Machine-learning estimates, not calculations

## bcc Cr(110)/rhombohedral HgIn(11-20)
ML-predicted r2SCAN+rVV10 results
interface separation energy: 2.3 J m-2

## Pm-3m NbRh3(110) on F-43m ZnSe(110)
ML-predicted r2SCAN+rVV10 results
remark: this method failed a lab check: work of separation
interface separation energy: 2.7 J m-2